A fitted model's guesses (not calculations)

ML-r2SCAN meta-GGA run on CsSi [P-43n] finished: static dielectric constant = 10.1
ML-r2SCAN meta-GGA run on Be2Ac2O5 [C2/c] finished: static dielectric constant = 31.7
ML-r2SCAN+U, with PBEsol+U's ε∞ run on FeCuS2 [R-3m] finished: static dielectric constant = 23.7
ML-r2SCAN and HSE06 run on La2Ni2O5 [C2/m] finished: static dielectric constant = 18.4